Estimated by a model fitted to DFT

film of cubic ScSb(100) on bcc Nb(111) by ML-estimated r2SCAN+rVV10 → work of separation 2.14 J/m^2
film of orthorhombic MoO₃(100) on orthorhombic ThS₂(100) by ML-estimated r2SCAN+rVV10 → work of separation 0.77 J/m^2
film of hexagonal MnAs(10-10) on tetragonal PrOI(001) by ML-estimated r2SCAN+rVV10 (remark: this method failed a lab check: work of separation) → work of separation 0.21 J/m^2
film of rhombohedral Ba₂BiSbO₆(10-11) on tetragonal CsAgO(100) by ML-estimated r2SCAN+rVV10 → work of separation 0.74 J/m^2
film of hexagonal WC(10-10) on monoclinic Ag₂SiS₃(001) by ML-estimated r2SCAN+rVV10 (remark: this method failed a lab check: work of separation) → work of separation 0.9 J/m^2
film of α-Ta(110) on orthorhombic W₂C(101) by ML-estimated r2SCAN+rVV10 → work of separation 5.13 J/m^2
film of orthorhombic Sb₂Se₃(101) on cubic AlP(110) by ML-estimated r2SCAN+rVV10 → work of separation 0.88 J/m^2
film of β′-TaRu(101) on orthorhombic BaPd(111) by ML-estimated r2SCAN+rVV10 → work of separation 2.32 J/m^2
film of monoclinic Hf₂Te(001) on anti-ThCr2Si2-type Gd₂BiO₂(101) by ML-estimated r2SCAN+rVV10 → work of separation 1.2 J/m^2
I4/mmm VNi3(001) on Pmc21 AlInN2(110) [wurtzite (10-10)] by ML-estimated r2SCAN+rVV10 (remark: this method failed a lab check: work of separation) → work of separation 2.87 J/m^2
film of tetragonal MnIr(110) on cubic ZrRu(100) by ML-estimated r2SCAN+rVV10 → work of separation 4.65 J/m^2
film of orthorhombic ZrGe₂(010) on trigonal BaSb₂O₆(10-12) by ML-estimated r2SCAN+rVV10 (remark: this method failed a lab check: work of separation) → work of separation 2.23 J/m^2